Surrogate-model predictions for materials that may not exist:

According to ML-r2SCAN, Pt and Ni on each other's sites in Pt3Ni in C2/m (charge: 0) has a total energy change on exchanging the positions of two nearby atoms of 0.14 eV.
At the ML-r²SCAN+rVV10 level, amorphous W20Se80 (remark: a learned potential made the glass) shows a formation energy per atom of -0.31 eV atom⁻¹.
According to ML-r²SCAN+rVV10 with HSE06 band edges, a francium vacancy defect (VFr) in FrTmS2 in R-3m (in the growth that favours it most) (remark: further charges may be stable) has a defect formation energy at mid-gap of -0.06 eV.
According to ML-r2SCAN, Cs3In2As3 in Cmme has an electronic contribution to the dielectric constant of 7.34.
At the ML-r²SCAN with HSE06 band edges level, Al on Si's site in CaZnSi2O6 in C2/c (in the growth that favours it most) (remark: further charges may be stable) shows a defect formation energy at mid-gap of 0.40 eV.
According to ML-r²SCAN+rVV10, glassy SnO2-ZnO-SiO2 (molar ratio 89:7:4) (remark: a learned potential made the glass) has a material density of 6.37 g/cm^3.
According to ML-r²SCAN+rVV10, the (10-14) surface plane of MgPt3O8 in R-3m has a surface formation energy of 1.25 J/m^2.
At the ML-r²SCAN+rVV10 level, MgAs in P-3m1 shows a predicted VBM–CBM gap of 0.00 eV.
According to ML-HSE06, VCu6B4O12 in Pm has an electronic contribution to the dielectric constant of 3.98.
According to ML-r²SCAN+rVV10, ScPa5Te4 in P3m1 has a ΔE_f of -0.74 eV atom⁻¹.
At the ML-r²SCAN and PBEsol+U level, TlAlHfSe4 in Imma shows an electronic contribution to the dielectric constant of 9.4.
At the ML-r²SCAN+U level, Sr3Ga3NbTi2O14 in P21 shows an average linear thermal expansion coefficient at 300 K of 7.5 ppm/K.